Formula & Symmetry & Case & Theory & Remark & Result \\
\hline
Pa-3 PdSb2(100) on I41/amd LuVO4(100) & - & - & ML-r²SCAN+rVV10 with HSE06 band edges & this method failed a lab check & electron barrier 0.54 eV \\
triclinic C2H10Ga2Ge4Br2O12 & #2 & - & ML-r²SCAN+rVV10 & - & hole mass 7.6 m_e \\
TiNi on Ge(111) & - & - & ML-r²SCAN with HSE06 band edges & this method failed a lab check & electron barrier 0.43 eV \\
tetragonal barium hydride iodide & #129 & - & ML-r²SCAN+rVV10 & - & hole mass 0.99 m_e \\
monoclinic C8H22Br2Ge3 & #15 & - & ML-r²SCAN+rVV10 & - & mean electron mass 1.01 electron masses \\
Cr3Rh & Pm-3n & (111) surface & ML-DFT-r2SCAN & - & work function 4.02 eV \\
monoclinic PtTiS4 & #10 & - & ML-DFT-HSE06 & - & estimated band gap 0.91 eV \\
monoclinic CaYSc2S4 & #10 & - & ML-DFT-r2SCAN & - & energy of formation -2.22 eV per atom \\